Calculated results with some random noise added

compound	case	theory	remark	ε(2+/0) − E_v [eV]
baddeleyite-type hafnium(IV) oxide	S incorporated on the O sublattice adjacent to S incorporated on the O sublattice (SO–SO)	approximate HSE06	a level of S_O–S_O may be missing	2.3